Values estimated by a neural network for possibly hypothetical materials

silver metaborate (space group Pna2_1), boron-site tin
functional: ML-r2SCAN with HSE06 band edges
remark: further charges may be stable
ε(+1/0) − E_v: 2.27 eV

MgGa2GeN4 (space group I-42m), (101)-oriented surface, from the bulk band edges
functional: ML-r2SCAN
valence band maximum below the vacuum level: 5.65 eV

InAlAs (In content 68.75%)/indium arsenide interface, strained to InP (001)
functional: ML-HSE06 + spin-orbit coupling
remark: this method failed a lab check
ΔE_c (second layer relative to the first layer): -0.44 eV

Ti3Rh4Zn (space group Immm)
functional: ML-r2SCAN
estimated energy band gap: 0.00 eV

potassium hexafluorophosphate (space group R-3m), fluorine vacancy
functional: ML-r2SCAN with HSE06 band edges
remark: further charges may be stable
ε(0/−1) − E_v: 6.91 eV

ordered Cs0.5Rb0.5CaP (space group P4mm)
functional: ML-r2SCAN+rVV10
effective mass of holes: 2.38 m0

MnGe53 (space group F-43m)
functional: ML-HSE06
estimated energy band gap: 0.49 eV

ordered Hf0.5Ti0.5V (space group Cmcm)
functional: ML-r2SCAN
estimated energy band gap: 0.00 eV